Estimated by a model fitted to DFT

compound  functional  remark  result
ZrSiSe(001) (P4/nmm) deposited on IrSi(011) (Pnma)  ML-predicted r2SCAN+rVV10  -  separation work 0.7 J/m^2
LuS(100) (Fm3̄m) deposited on NbIr(110) (P4/mmm)  ML-predicted r2SCAN+rVV10  -  separation work 2.4 J/m^2
F-43m NiMnSb(100) on P-62m TaN(10-10)  ML-predicted r2SCAN+rVV10  -  separation work 3.4 J/m^2
Immm RbO(001) on Fm-3m LiF(100)  ML-predicted r2SCAN+rVV10  -  separation work 0.2 J/m^2
Ir₂Si(010) (Pnma) deposited on WO₃(001) (P4/nmm)  ML-predicted r2SCAN+rVV10  this method failed a lab check: work of separation  separation work 1 J/m^2
Ti₂AlN(0001) (P6₃/mmc) deposited on FeNi(001) (P4/mmm)  ML-predicted r2SCAN+rVV10  -  separation work 5.1 J/m^2
TmMg(100) (Pm3̄m) deposited on TaN(101̄1) (P6̄m2)  ML-predicted r2SCAN+rVV10  -  separation work 3.5 J/m^2
PtCoO₂(0001) (R3̄m) deposited on Ti₃SiC₂(0001) (P6₃/mmc)  ML-predicted r2SCAN+rVV10  -  separation work 7.4 J/m^2
P-3m1 Sc2C(0001) on P63/mmc Na3P(10-10)  ML-predicted r2SCAN+rVV10  this method failed a lab check: work of separation  separation work 1.1 J/m^2
Na(110) on NaCl(110) (rock salt structure)  ML-predicted r2SCAN+rVV10  this method failed a lab check: a work of adhesion's change between two substrates  ideal work of separation (W_sep) 0.3 J/m^2
RbErS₂(101̄4) (R3̄m) deposited on AgInSe₂(110) (I4̄2d)  ML-predicted r2SCAN+rVV10  -  separation work 0.5 J/m^2
MgPd(100) (Pm3̄m) deposited on KHoS₂(101̄1) (R3̄m)  ML-predicted r2SCAN+rVV10  this method failed a lab check: work of separation  separation work 1 J/m^2
PtGe(001) (Pnma) deposited on CaCl₂(010) (Pnnm)  ML-predicted r2SCAN+rVV10  this method failed a lab check: work of separation  separation work 0.3 J/m^2
TiSi₂(010) (Cmcm) deposited on GeAsSe(001) (Pnna)  ML-predicted r2SCAN+rVV10  this method failed a lab check: work of separation  separation work 1.4 J/m^2
La₄Ti₃O₁₂(101̄4) (R3̄) deposited on PdS₂(001) (Pbca)  ML-predicted r2SCAN+rVV10  -  separation work 0.5 J/m^2
Ti₂AlN(101̄0) (P6₃/mmc) deposited on ZrO₂(110) (P2₁/c)  ML-predicted r2SCAN+rVV10  this method failed a lab check: work of separation  separation work 1.2 J/m^2